Estimates, from a fitted model

# ML-estimated fundamental gap [electron-volts]; ML-estimated T_m [K]; ML-estimated bulk modulus [GPa]
Sr3Ga2P4 (strontium gallium phosphide): 1.61 1547 53
Rb3P2AsSe11: 1.95 699 14.3
CsAuCl4 (cesium gold chloride): 2.43 558 12.1
Ta6Tl2VBr18 (tantalum thallium vanadium bromide): 1.08 933 24.3
BaZn3O4 (barium zinc oxide): 3.51 1764 110
Eu2S3 (europium sulfide): 1.69 1834 81
BAg9Se6: 0.99 1016 48.8
Ba2TeSi3: 1.03 1588 38.0